According to ML-r²SCAN, PtAlF6 (platinum aluminum fluoride) in No. 2 has an estimated band gap E_g of 1.47 eV.
At the ML-r²SCAN level, ZnPd2Pt3Au2 in P4/nmm shows a bulk modulus K of 197 GPa.
According to ML-HSE, SrMg2O3 (strontium magnesium oxide) in No. 71 has an estimated band gap E_g of 4.96 eV.
According to ML-r²SCAN+rVV10, ZrGe2N4 in No. 164 (temperature: 300) has a directionally averaged lattice thermal conductivity κ_l at 300 K for a monoisotopic composition (Peierls–Boltzmann equation, r2SCAN) of 53 W/(m·K).
At the ML-r²SCAN level, a Sm/GaSb(100) Schottky contact shows an energy per unit interface area of -2.93 J m⁻².
According to ML-r²SCAN, Ba3Ce2Ga15Pt2 in C2/m has an electron-phonon resistivity at 300 K of 70 uOhm cm.
According to ML-RPBE, the (01-11) surface of LiNi2Ir in P-3m1 has an E_ad of N using RPBE of -0.48 eV.
According to ML-r²SCAN, a (1 0 3)-oriented surface of Y-Co-Ga compound YCoGa in No. 129 has a vacuum work function of 3.67 eV.
According to ML-r²SCAN, Pb3Se2O6Cl2 in No. 15 has a bulk modulus K of 35.2 GPa.
According to ML-r²SCAN, Mg10In3Sb3 (magnesium indium antimonide) in No. 189 has a plasma frequency ω_p of 3.20 eV.
At the ML-r²SCAN+rVV10 level, the interface between Nb(110) and Ni2Si(100) (remark: this method failed a lab check) shows a work of separation of 4.33 J m⁻².
At the ML-r²SCAN level, a (1 1 1)-oriented surface of BAl3P4 in No. 215 (from the bulk band edges) shows a VBM depth below vacuum of 5.62 eV.